Note: every value here is a machine-learned estimate of the named method's result; none was calculated or measured. Some random noise has been added.

The predicted total neutral-cluster binding energy for the Zn3BeV complex in diamond cubic Si, using surrogate HSE06, is about 6.4 eV.
With exchange and correlation described by surrogate HSE06, the association energy (neutral pair from neutral constituents, energy released on pairing) for a pair made of the Si vacancy and Au in an interstitial position in zinc-blende SiGe (F-43m, #216, chemically ordered alloy) is 3.9 eV.
The surrogate HSE06 number for the overall cluster binding energy (all species neutral, positive when more stable than the fully separated parts) of the vacancy-centred Sb2InV cluster in diamond cubic Si (Fd-3m) is 5.24 eV.
The surrogate HSE06 prediction for the E_bind (neutral defects, positive if bound) of the zirconium–tin complex (Zrᵢ–Sn_Ge) in diamond-cubic germanium (Fd-3m, cubic) is 0.5 eV.
The binding energy (positive if they attract) (between neutral defects) that surrogate HSE06 assigns to aluminum substituting for germanium neighboring sodium substituting for silicon in zinc-blende SiGe (an ordered alloy) is about 1.4 eV.
Q: What is the surrogate HSE06 binding energy Eb for neutral pair from neutral constituents (energy released on pairing) for the (Ga_Si + Au_Si) complex in zinc-blende Si₀.₅Ge₀.₅ (chemically ordered alloy)? A: 0.1 eV.
Result for a complex of a Bi substitutional and a Ni substitutional in silicon-I, surrogate HSE06 level, binding energy (positive if they attract) (between neutral defects): 1.27 eV.
Result for the (Ag<sub>i</sub>–Be<sub>Ge</sub>) defect complex in zincblende SiGe (modeled as an ordered alloy), surrogate HSE06 level, complex binding energy for neutral defects (> 0 is attractive): 1.56 eV.
Question: For one B atom in an interstitial position held at a dopant-vacancy complex of composition BV in diamond cubic Si (Fd-3m) (remark: all defects neutral), what is the interstitial trapping energy in surrogate HSE06? Answer: 6.8 eV.
We consider a cadmium atom occupying a silicon lattice site complexed with a chromium atom occupying a silicon lattice site (Cd_Si–Cr_Si) in zinc-blende Si₀.₅Ge₀.₅ (alloy in an ordered configuration), for which the surrogate HSE06 binding energy (positive = bound) for neutral defects is 0.43 eV.
We report the surrogate HSE06 pairing energy (> 0 is attractive) for neutral pair from neutral constituents for the Fe interstitial next to an Al atom occupying a Si lattice site in zinc-blende SiGe (F-43m, no. 216, an ordered alloy) as 1.3 eV.
The binding energy (positive if they attract) (between neutral defects) that surrogate HSE06 assigns to a silver interstitial defect complexed with tungsten substituting for silicon in zinc-blende Si0.5Ge0.5 (F-43m, alloy with ordered site occupancy) is 1.1 eV.
The predicted complex binding energy (energy cost of separating the pair) for neutral pair from neutral constituents for Pd replacing Ge neighboring Sr replacing Ge in zinc-blende Si0.5Ge0.5 (ordered alloy phase), using surrogate HSE06, is about 1.2 eV.
If you need the binding energy of the complex (neutral pair from neutral constituents, energy cost of separating the pair) for a complex of a vanadium dopant on a Si site and a Si vacancy in zinc-blende SiGe (F-43m, #216, modeled as an ordered alloy), surrogate HSE06 gives about 2.5 eV.
